Surrogate-model predictions

With ML-predicted HSE06, we obtain for titanium at a silicon site paired with zinc in place of one carbon atom in 4H-SiC an association energy for Ti_Si(0) + Zn_C(-2) → Ti_Si–Zn_C(-2) of 0.55 eV.
Calculations on the nearest-neighbour pair of one Y atom in place of a host Hf atom and one O atom in an interstitial position in monoclinic HfO2 with surrogate HSE06 yield a binding energy when E_F lies at mid-gap of -0.07 eV.